cubic LiCoAl<sub>2</sub> (Fm-3m, no. 225) was studied in ML-DFT (r2SCAN), where its characteristic Debye temperature Θ equals 628 K.
Within ML-r²SCAN+rVV10, monoclinic AgMgGaSe<sub>3</sub> (Cm, no. 8) is found to have a characteristic Debye temperature Θ of 209 K.